Estimated by a model fitted to DFT

Hf(0001) on a rutile-structured GeO2(100) substrate | ML-predicted r²SCAN+rVV10 (remark: this method failed a lab check: a work of adhesion's change between two substrates) | ideal work of separation (W_sep): 5.82 J/m2
hexagonal Re(10-11) deposited on rhombohedral Al4C3(0001) | ML-predicted r²SCAN+rVV10 (remark: this method failed a lab check: work of separation) | separation work: 2.51 J/m2
cubic YZn(110) deposited on orthorhombic RuSb2(010) | ML-predicted r²SCAN+rVV10 (remark: this method failed a lab check: work of separation) | separation work: 2.13 J/m2
cubic TiRu(110) deposited on hexagonal TaB2(10-11) | ML-predicted r²SCAN+rVV10 | separation work: 4.48 J/m2
hexagonal Tc(10-10) deposited on orthorhombic InS(010) | ML-predicted r²SCAN+rVV10 (remark: this method failed a lab check: work of separation) | separation work: 2.94 J/m2
rutile RuO2(110) deposited on orthorhombic Ni2Ge(001) | ML-predicted r²SCAN+rVV10 | separation work: 2.4 J/m2
L12 Ni3Si(110) deposited on cubic GaAs(110) | ML-predicted r²SCAN+rVV10 (remark: this method failed a lab check: work of separation) | separation work: 2.71 J/m2
P41212 Ti5Si4(001) on Fm-3m Rh(100) | ML-predicted r²SCAN+rVV10 | separation work: 5.41 J/m2
trigonal Ti6O(0001) deposited on hexagonal VP(10-10) | ML-predicted r²SCAN+rVV10 | separation work: 4.35 J/m2
V(110) on a PdSi(111) substrate | ML-predicted r²SCAN+rVV10 (remark: this method has passed no lab check, and failed one on pairs that react) | ideal work of separation (W_sep): 4.11 J/m2
L12 ScRh3(100) deposited on orthorhombic SiS2(010) | ML-predicted r²SCAN+rVV10 (remark: this method failed a lab check: work of separation) | separation work: 2.43 J/m2
R-3m RbTmS2(10-11) on P4/nmm LaCuOSe(101) | ML-predicted r²SCAN+rVV10 | separation work: 0.83 J/m2
rhombohedral CdCN2(01-12) deposited on orthorhombic Ge2ON2(110) | ML-predicted r²SCAN+rVV10 | separation work: 1.34 J/m2
cubic NaF(100) deposited on PbFCl-type LaSF(101) | ML-predicted r²SCAN+rVV10 | separation work: 0.34 J/m2
rhombohedral Sb(01-15) deposited on tetragonal Ti5Te4(110) | ML-predicted r²SCAN+rVV10 | separation work: 0.47 J/m2
trigonal Co2AlSi2(0001) deposited on InSe(0001) [P-6m2] | ML-predicted r²SCAN+rVV10 (remark: this method failed a lab check: work of separation) | separation work: 0.32 J/m2